README: all listed values are machine-learned estimates of what the stated method would give and should not be cited as calculations or measurements. Some random noise has been added.

The estimated hybrid DFT (HSE06) value of the association energy (neutral defects, positive if bound) for a vacancy of Si next to Sb on Si's site in ZrSiO4 (I41/amd) is 5.0 eV.
Estimated DFT (r2SCAN) segregation energy per atom (most stable interface position minus a position inside the semiconductor) for a single zinc atom replacing Si at the interface that Si(110) forms with Au (remark: an idealized interface): -1.57 eV.
Entry for P_{O}–Sn_{Zr} in zircon (ZrSiO4): estimated hybrid DFT (HSE06) binding energy Eb (isolated defects minus complex) for neutral defects = 0.5 eV.
The table lists the estimated hybrid DFT (HSE06) binding energy (neutral pair from neutral constituents, positive if bound) for Ti on Ga's site next to interstitial N in β-Ga2O3 (C2/m) as 2.7 eV.
[estimated DFT (r2SCAN)] The segregation energy (energy change on moving the dopant from inside the semiconductor to its most stable interface site) for an interface between Hf3Si2 and Ge(111) containing interstitial chlorine (remark: an idealized interface) is -3.80 eV.
The estimated hybrid DFT (HSE06) functional places the defect-pair binding energy for 1L-MoTe2 containing an extra gold atom on the monolayer and the sodium-on-Te substitution as nearest neighbours (remark: all defects neutral) at 1.93 eV.
For carbon at an interstitial site at the interface between Ni3Ge and Ge(110) (remark: an idealized interface), the interface segregation energy (lowest-energy interface site minus semiconductor bulk site) at the estimated DFT (r2SCAN) level of theory is -1.8 eV.
Density functional theory with estimated hybrid DFT (HSE06) puts the association energy for neutral defects (isolated defects minus complex) for a complex of a Zr interstitial and a vanadium interstitial in zinc-blende SiGe (F4̄3m, an ordered alloy) at 1.1 eV.
The predicted work of adhesion (energy per area to part the interface into relaxed surfaces, leaving the impurity where the energy is lower) for an overlayer of Co(0001) on N-terminated MoN(11-20) with sulfur at a coverage of 0.43 ML at the buried interface (remark: not checked against measurements), using estimated DFT (r2SCAN), is about 0.3 J m⁻².
According to estimated DFT (r2SCAN), the segregation energy (minimum dopant energy over interface sites minus its energy within the semiconductor) for an interface between amorphous Si0.7Ge0.3O2 and Si(100) containing arsenic substituting for Si (remark: an idealized interface; a learned potential made the glass) equals -0.40 eV.
For a system consisting of platinum at an interstitial site at the plane of contact between RhO2 and SiGe(100) (remark: an idealized interface), the estimated DFT (r2SCAN) bulk-to-interface transfer energy (dopant energy at the best interface site minus that in the semiconductor) is about -2.07 eV.
The association energy (energy released on pairing) for neutral defects obtained with estimated hybrid DFT (HSE06) for Ru on Si's site next to Ta on Si's site in 3C-SiC (F-43m) is about 2.0 eV.
When the Ru$_{Ge}$-F$_{Ge}$ associate in diamond-cubic germanium (Fd$\bar{3}$m) is treated with estimated hybrid DFT (HSE06), the binding energy (positive if they attract) (between neutral defects) is 1.6 eV.
The table lists the estimated r²SCAN+rVV10 work of adhesion (energy per area to part the interface into relaxed surfaces, leaving the impurity where the energy is lower) for the In(101)/BaWO4(001) interface with 0.45 ML of hydrogen (remark: this method failed a lab check: a work of adhesion's change between two substrates) as 0.34 J m⁻².
Modelling P on Si's site next to Ta on Si's site in 3C-SiC (F-43m) with estimated hybrid DFT (HSE06), one finds that the E_bind (positive if bound) for neutral pair from neutral constituents is 1.0 eV.
